Values estimated by a neural network for materials that may not exist (not first-principles results)

crystal	space group	case	method	remark	ionization energy [eV]
CrCuSn4P2S12	C2/c	(001) surface	ML-r²SCAN+rVV10	-	5.63
SnTeSe	No. 24	(100) facet	ML-r²SCAN+rVV10	-	5.52
TiSi3C4	R3m	(11-20) surface	ML-DFT-r2SCAN	-	5.22
Pb2TiTcO6	No. 12	(101) facet	ML-DFT-r2SCAN	-	4.22
Li3GeP3	C2/c	(110) surface	ML-r²SCAN+rVV10	-	3.99
SrCaYSbO6	No. 4	(001) facet	ML-DFT-r2SCAN	-	4.81
Sm2GeO2(BO3)2	No. 15	(201) facet	ML-DFT-r2SCAN	4f levels left out	6.72
MgZn3S4	Pmn21	(210) surface	ML-r²SCAN+rVV10	-	6.49
Rb3VO4	P-1	(101) surface	ML-DFT-r2SCAN	-	4.20
SnB4O7	No. 2	(120) facet	ML-DFT-r2SCAN	-	6.50
AgMgPS4	No. 33	(110) facet	ML-DFT-r2SCAN	-	6.04
SrSO3	No. 62	(210) facet	ML-DFT-r2SCAN	-	6.10
YRbBr4	No. 65	(100) facet	ML-DFT-r2SCAN	-	7.17
ZnCa2Te3	No. 164	(0001) facet	ML-r²SCAN+rVV10	-	5.74
NiB36N36	No. 12	(001) facet	ML-DFT-r2SCAN	-	4.56
NaSr2AgAs2	No. 166	(12-38) facet	ML-r²SCAN+rVV10	-	3.07
LaBiZnO4	No. 7	(120) facet	ML-DFT-r2SCAN	-	5.10
HgAl2Te4	No. 121	(110) facet	ML-r²SCAN+rVV10	-	5.63
SiBCAs	No. 156	(11-20) facet	ML-DFT-r2SCAN	-	5.18
AgLiCdSiTe4	I-4	(100) surface	ML-r²SCAN+rVV10	-	5.34
BaTa2O6	No. 83	(100) facet	ML-r²SCAN+rVV10	-	6.35
RbScTe2	R-3m	(0001) surface	ML-DFT-r2SCAN	-	1.46
Tl2Ge2O5	R32	(0001) surface	ML-DFT-r2SCAN	-	5.52
Nd2Zr3O8Br2	No. 60	(100) facet	ML-r²SCAN+rVV10	4f levels left out	7.49
Ba4FeAl5WO16	No. 119	(112) facet	ML-DFT-r2SCAN	-	4.35
BaAl2O4	No. 166	(10-11) facet	ML-DFT-PBEsol	-	4.63
CuZn4O5	No. 156	(10-13) facet	ML-DFT-r2SCAN	-	5.38
Na2WO4	No. 70	(013) facet	ML-r²SCAN+rVV10	-	6.98
CsSmMnSe3	Cmcm	(130) surface	ML-DFT-r2SCAN	4f levels left out	4.35
Ca2SnSe4	No. 11	(10-3) facet	ML-r²SCAN+rVV10	-	5.26
Y7Mn3Tl3Te10Se5	No. 63	(010) facet	ML-r²SCAN+rVV10	-	4.51
α-CaF2	-	(111) facet	ML-DFT-r2SCAN	-	8.53